Predictions of a model fitted to DFT for real and hypothetical materials

* TiIr$_3$(100) grown on Si(111): ML-r2SCAN+rVV10 (remark: this method failed a lab check) work of separation W$_{sep}$ 4.9 J m-2
* CdNiO$_2$ (space group #12): ML-r2SCAN+U electron effective mass m* 0.26 mₑ